Machine-learning estimates, not calculations

| Compound | Space group | Case | Theory | Result |
|---|---|---|---|---|
| diamond (C) | - | C$_{i}$-Cl$_{C}$ pair | ML-HSE06 | pairing energy for Cl$_{C}^{+}$ + C$_{i}^{0}$ ⇌ (Cl$_{C}$–C$_{i}$)$^{+}$ (positive if bound) 5.91 eV |
| InGaZnO4 | P2/m | Be on Zn's site next to Re on In's site, an ordered alloy | ML-HSE06 | pairing energy for Be$_{Zn}^{0}$ + Re$_{In}^{3+}$ ⇌ (Be$_{Zn}$–Re$_{In}$)$^{3+}$ (positive if bound) 0.13 eV |
| rutile (TiO$_2$) | - | Sb$_{Ti}$-Mg$_{Ti}$ pair | ML-estimated HSE06 | pairing energy for Fermi level at the host's own trapped hole's level (positive if bound) 0.17 eV |
| 4H-SiC | P6$_3$mc | O$_{i}$-Cu$_{i}$ pair | estimated HSE06 | pairing energy for Fermi energy at mid-gap (positive if bound) 0.85 eV |
| Si-I | - | O$_{i}$-Be$_{i}$ pair | estimated HSE06 | pairing energy for neutral pair from neutral constituents (positive if bound) 0.74 eV |
| zinc-blende InP | F-43m | Ga on P's site next to Mn on In's site | ML-HSE06 | pairing energy for Ga$_{P}^{-}$ + Mn$_{In}^{-}$ ⇌ (Ga$_{P}$–Mn$_{In}$)$^{2-}$ (positive if bound) 0.27 eV |
| monoclinic HfO$_2$ | - | N$_{i}$-Cu$_{i}$ pair | ML-HSE06 | pairing energy for Cu$_{i}^{-}$ + N$_{i}^{3-}$ ⇌ (Cu$_{i}$–N$_{i}$)$^{4-}$ (positive if bound) 0.13 eV |
| HfSiO$_4$ | I4$_1$/amd | Ni$_{i}$-Mg$_{Si}$ pair | ML-HSE06 | pairing energy for Mg$_{Si}^{2-}$ + Ni$_{i}^{2-}$ ⇌ (Mg$_{Si}$–Ni$_{i}$)$^{4-}$ (positive if bound) -0.9 eV |
| m-ZrO$_2$ | - | Re$_{Zr}$-Mg$_{Zr}$ pair | ML-HSE06 | pairing energy for Mg$_{Zr}^{2-}$ + Re$_{Zr}^{2+}$ ⇌ (Mg$_{Zr}$–Re$_{Zr}$)$^{0}$ (positive if bound) 1.03 eV |
| wurtzite AlN | P6$_3$mc | Cr$_{i}$-P$_{Al}$ pair | ML-predicted HSE06 | pairing energy for neutral pair from neutral constituents (positive if bound) 1.86 eV |
| Si$_2$N$_2$O | Cmc2$_1$ | Se$_{N}$-Sc$_{Si}$ pair | ML-estimated HSE06 | pairing energy for Sc$_{Si}^{0}$ + Se$_{N}^{+}$ ⇌ (Sc$_{Si}$–Se$_{N}$)$^{+}$ (positive if bound) 0.76 eV |
| monoclinic Ga$_2$O$_3$ | - | Mn$_{i}$-Na$_{Ga}$ pair | ML-HSE06 | pairing energy for Na$_{Ga}^{2-}$ + Mn$_{i}^{2+}$ ⇌ (Na$_{Ga}$–Mn$_{i}$)$^{0}$ (positive if bound) 2.21 eV |
| α-quartz SiO2 | P3221 | Br on O's site next to interstitial Cu | surrogate HSE06 | pairing energy for Br$_{O}^{-}$ + Cu$_{i}^{+}$ ⇌ (Br$_{O}$–Cu$_{i}$)$^{0}$ (positive if bound) 2.49 eV |
| wurtzite GaN | P63mc | Hf on Ga's site next to S on N's site | ML-estimated HSE06 | pairing energy for Hf$_{Ga}^{+}$ + S$_{N}^{+}$ ⇌ (Hf$_{Ga}$–S$_{N}$)$^{2+}$ (positive if bound) -0.75 eV |
| rutile SnO2 | P42/mnm | Cl on O's site next to In on Sn's site | ML-predicted HSE06 | pairing energy for Cl$_{O}^{+}$ + In$_{Sn}^{-}$ ⇌ (Cl$_{O}$–In$_{Sn}$)$^{0}$ (positive if bound) 0.8 eV |
| rutile GeO$_2$ | - | Sr$_{Ge}$-As$_{Ge}$ pair | estimated HSE06 | pairing energy for Fermi energy at the valence band edge (positive if bound) 0.05 eV |
| β-Si$_3$N$_4$ | - | V$_{Si}$-Y$_{Si}$ pair | estimated HSE06 | pairing energy for Y$_{Si}^{-}$ + V$_{Si}^{-}$ ⇌ (Y$_{Si}$–V$_{Si}$)$^{2-}$ (positive if bound) 1.19 eV |
| zinc-blende GaP | - | Li$_{i}$-Li$_{Ga}$ pair | surrogate HSE06 | pairing energy for Fermi energy at the conduction band edge (positive if bound) 1.19 eV |
| h-BN | #194 | Fe interstitial defect complexed with a substitutional Cu impurity at the B site | ML-HSE06 | pairing energy for Cu$_{B}^{0}$ + Fe$_{i}^{+}$ ⇌ (Cu$_{B}$–Fe$_{i}$)$^{+}$ (positive if bound) 3.07 eV |
| zinc-blende Si$_{0.5}$Ge$_{0.5}$ | F$\bar{4}$3m | N$_{i}$-C$_{Si}$ pair, an ordered alloy | ML-HSE06 | pairing energy for C$_{Si}^{0}$ + N$_{i}^{+}$ ⇌ (C$_{Si}$–N$_{i}$)$^{+}$ (positive if bound) 0.84 eV |
| CuAu-I ordered In$_{0.5}$Ga$_{0.5}$As | - | Sb$_{Ga}$-O$_{As}$ pair, an ordered alloy | surrogate HSE06 | pairing energy for Fermi energy at the valence band edge (positive if bound) -0.63 eV |
| 2H-MoS2 | P63/mmc | Ba on Mo's site next to interstitial Mo | ML-predicted HSE06 | pairing energy for Fermi energy at the valence band edge (positive if bound) 1.12 eV |
| zinc-blende ZnS | - | F$_{i}$-Sn$_{Zn}$ pair | ML-HSE06 | pairing energy for Sn$_{Zn}^{2+}$ + F$_{i}^{-}$ ⇌ (Sn$_{Zn}$–F$_{i}$)$^{+}$ (positive if bound) 1.18 eV |
| hexagonal La$_2$O$_3$ | P$\bar{3}$m1 | Nb$_{La}$-Cl$_{O}$ pair | ML-estimated HSE06 | pairing energy for Fermi energy at the conduction band edge (positive if bound) 1.1 eV |
| HfZrO4 | Pc | Te on O's site next to interstitial Hf, an ordered alloy | surrogate HSE06 | pairing energy for Te$_{O}^{0}$ + Hf$_{i}^{2-}$ ⇌ (Te$_{O}$–Hf$_{i}$)$^{2-}$ (positive if bound) 0.9 eV |
| zinc-blende GaAs | F$\bar{4}$3m | Zr$_{Ga}$-C$_{Ga}$ pair | ML-HSE06 | pairing energy for C$_{Ga}^{+}$ + Zr$_{Ga}^{+}$ ⇌ (C$_{Ga}$–Zr$_{Ga}$)$^{2+}$ (positive if bound) -0.1 eV |
| 2H-WSe$_2$ | P6$_3$/mmc | H$_{i}$-Ti$_{W}$ pair | ML-HSE06 | pairing energy for Fermi energy at the conduction band edge (positive if bound) 0.78 eV |